Rough figures, taken from calculations and perturbed at random

Calculations on a nearest-neighbor pair of interstitial N and Sn substituting for Hf in monoclinic HfO2 with approximate HSE06 (remark: N_i can rearrange into a lower defect) yield a defect-pair binding energy for Sn_Hf(0) + N_i(+1) → Sn_Hf–N_i(+1) of -0.08 eV.